Na3NpO4 [Fmmm, no. 69]
functional: ML-DFT (r2SCAN)
volume: 13.2 Å³/atom